These calculated values have been blurred a little, so none is exact

According to approximate HSE06, Ca at a Ga site next to an extra, interstitial F atom in wurtzite GaN (remark: Ca_Ga–F_i(0) can rearrange into a lower defect; Ca_Ga–F_i can rearrange into a lower defect; F_i can rearrange into a lower defect) has a binding energy (attraction positive) for Ca_Ga(-1) + F_i(+1) → Ca_Ga–F_i(0) of 1.09 eV.
According to approximate HSE06, a nearest-neighbor pair of a N_i interstitial and phosphorus replacing a carbon atom in 4H-SiC (P63mc) (remark: N_i can rearrange into a lower defect) has a pair binding energy at total charge +2 of -1.31 eV.